Crystal	Space group	System	Theory	WF [eV]
Sc3C	P6322	(11-20) surface	ML-r²SCAN	3.0
AlRu4Si3(112) surface	P4/mmm, tetragonal	-	ML-r²SCAN	4.8
GeIn(21-30) surface	P6_3/mmc, hexagonal	-	ML-RPBE	4.0
Ga3Mn16	P63/m	(11-20) surface	ML-r²SCAN	4.0